Machine-learning estimates, not calculations

1. monoclinic Ga2O3, fluorine–fluorine defect pair (F_O–F_i): ML-hybrid DFT (HSE06) E_bind (isolated defects minus complex) for (F_O-F_i)^{0} from F_O^{+1} + F_i^{-1} 1.17 eV
2. m-HfO2, lanthanum–nitrogen defect pair (La_Hf–N_i): ML-hybrid DFT (HSE06) E_bind (isolated defects minus complex) for (La_Hf-N_i)^{+1} from La_Hf^{-1} + N_i^{+2} 0.92 eV
3. α-GaN, fluorine–rhenium defect pair (F_N–Re_Ga): surrogate hybrid DFT (HSE06) E_bind (isolated defects minus complex) for (F_N-Re_Ga)^{0} from F_N^{0} + Re_Ga^{0} 1.19 eV
4. TiO2 (space group No. 141), iodine–vacancy pair moving on the oxygen sublattice, anatase, charge state +3: ML-predicted hybrid DFT (HSE06) migration barrier 2.25 eV
5. ZnTe (space group No. 216), migration of the carbon interstitial, zinc-blende, charge state 0: ML-predicted hybrid DFT (HSE06) migration barrier 0.8 eV
6. 4H-SiC, palladium–selenium defect pair (Pd_Si–Se_C): ML-predicted hybrid DFT (HSE06) (remark: shallow levels aren't counted) charge-state transition level (−1/0) referenced to the VBM 3.07 eV
7. β-Si3N4, oxygen–zirconium defect pair (O_N–Zr_Si): ML-estimated hybrid DFT (HSE06) E_bind (isolated defects minus complex) for (O_N-Zr_Si)^{-3} from O_N^{-1} + Zr_Si^{-2} 1.49 eV
8. zinc-blende GaAs (space group No. 216), beryllium–calcium defect pair (Be_Ga–Ca_Ga): ML-hybrid DFT (HSE06) (remark: shallow levels aren't counted) charge-state transition level (−2/−1) referenced to the VBM 0.27 eV
9. wurtzite AlN (space group No. 186), carbon–tin defect pair (C_N–Sn_Al): surrogate hybrid DFT (HSE06) E_bind (isolated defects minus complex) for neutral defects 4.42 eV
10. wurtzite zinc oxide, pair made of a B atom occupying a Zn lattice site and a C atom occupying a Zn lattice site: ML-estimated hybrid DFT (HSE06) (remark: shallow levels aren't counted) charge-state transition level (+1/+3) referenced to the VBM 1.84 eV
11. Al2O3 (space group No. 12), migration of the tantalum interstitial, θ-phase, charge state +5: surrogate DFT (r2SCAN) migration barrier 2.27 eV
12. bixbyite In2O3 (space group Ia-3), W on In's site next to a vacancy of O: ML-hybrid DFT (HSE06) E_bind (isolated defects minus complex) for Fermi level at the host's own trapped hole's level -1.79 eV